AgGaMg$_{2}$S$_{4}$ in Cm by ML-r2SCAN → specific heat at constant volume at 298 K 0.51 kJ/(kg K)
Cu3MgGe2O8 in P43212 by ML-r2SCAN+U → specific heat at constant volume at 298 K 0.53 kJ/(kg K)
As$_{6}$SbTi$_{6}$V$_{10}$ in Amm2 by ML-r2SCAN → specific heat at constant volume at 298 K 0.38 kJ/(kg K)
Y6CrGe2S14 in P1 by ML-r2SCAN → specific heat at constant volume at 298 K 0.44 kJ/(kg K)
BaKO$_{4}$Sr in Pnma by ML-r2SCAN+U → specific heat at constant volume at 298 K 0.48 kJ/(kg K)
GaIrMnS$_{5}$Y$_{2}$ in C2/m by ML-r2SCAN → specific heat at constant volume at 298 K 0.35 kJ/(kg K)
CCl$_{2}$Eu$_{2}$O$_{2}$ in C2/m by ML-r2SCAN → specific heat at constant volume at 298 K 0.33 kJ/(kg K)
H$_{4}$Li$_{3}$Rh in Cmcm by ML-r2SCAN → specific heat at constant volume at 298 K 0.83 kJ/(kg K)
AlH$_{5}$Sr in Pbcm by ML-r2SCAN → specific heat at constant volume at 298 K 0.64 kJ/(kg K)
CoLu$_{2}$O$_{6}$Ti in P2$_{1}$/c by ML-r2SCAN+U → specific heat at constant volume at 298 K 0.36 kJ/(kg K)
AlBiO$_{12}$Pb$_{2}$Re$_{2}$ in P4$_{1}$2$_{1}$2 by ML-r2SCAN → specific heat at constant volume at 298 K 0.28 kJ/(kg K)
BaFFeGe in P4/nmm by ML-r2SCAN → specific heat at constant volume at 298 K 0.33 kJ/(kg K)
Cl$_{2}$H$_{12}$Sr$_{7}$ in P$\bar{6}$ by ML-r2SCAN → specific heat at constant volume at 298 K 0.45 kJ/(kg K)
Be$_{3}$Mg$_{3}$PbTe$_{4}$Zn in Pm by ML-r2SCAN+rVV10 → specific heat at constant volume at 298 K 0.30 kJ/(kg K)
Br$_{4}$O$_{3}$Te$_{2}$VY$_{5}$ in P6$_{3}$/mmc by ML-r2SCAN → specific heat at constant volume at 298 K 0.31 kJ/(kg K)
F$_{4}$MnRb in P2$_{1}$/c by ML-r2SCAN+U → specific heat at constant volume at 298 K 0.59 kJ/(kg K)
GeLiMg$_{3}$O$_{6}$ in C2/c by ML-r2SCAN → specific heat at constant volume at 298 K 0.83 kJ/(kg K)
Cr$_{2}$O$_{11}$Te$_{4}$ in P2$_{1}$/c by ML-r2SCAN+U+rVV10 → specific heat at constant volume at 298 K 0.40 kJ/(kg K)
Cd$_{4}$O$_{5}$Se in I4/m by ML-r2SCAN → specific heat at constant volume at 298 K 0.36 kJ/(kg K)
IrPSe in P2$_{1}$3 by ML-r2SCAN → specific heat at constant volume at 298 K 0.22 kJ/(kg K)
KHAsO3 in P21/c by ML-r2SCAN → specific heat at constant volume at 298 K 0.62 kJ/(kg K)
BiCs$_{2}$NO$_{8}$W in Ibca by ML-r2SCAN → specific heat at constant volume at 298 K 0.30 kJ/(kg K)
Sn6UO12 in P-1 by ML-r2SCAN → specific heat at constant volume at 298 K 0.33 kJ/(kg K)
Na6Mg2Sc7Cr3S20 in Cc by ML-r2SCAN → specific heat at constant volume at 298 K 0.65 kJ/(kg K)